Surrogate-model predictions

1. R-3m MgCN2(01-12) on I4/mmm SrO2(001): surrogate r²SCAN+rVV10 ideal work of separation 0.4 J/m^2
2. HgIn (01-12) (R-3m) grown on KBr (100) (Fm-3m): surrogate r²SCAN+rVV10 (remark: this method failed a lab check: work of separation) ideal work of separation 0.3 J/m^2
3. Ta2B (101) (I4/mcm) grown on ThN (100) (Fm-3m): surrogate r²SCAN+rVV10 ideal work of separation 3.3 J/m^2
4. Pm-3m PrMg(110) on Fm-3m LaN(100): surrogate r²SCAN+rVV10 (remark: this method failed a lab check: work of separation) ideal work of separation 1.2 J/m^2
5. Ir(001) on YAlO3(100) (orthorhombic perovskite structure): surrogate r²SCAN+rVV10 (remark: this method failed a lab check: a work of adhesion's change between two substrates) ideal work of separation 1.6 J/m^2
6. Li3PO4 (010) covered by CuAu (101): surrogate r²SCAN+rVV10 (remark: this method failed a lab check: a work of adhesion's change between two substrates) ideal work of separation 0.6 J/m^2
7. V-terminated SrVO3 (001) covered by Pt (001): surrogate r²SCAN+rVV10 (remark: this method has passed no lab check, and failed one on pairs that react) ideal work of separation 1.7 J/m^2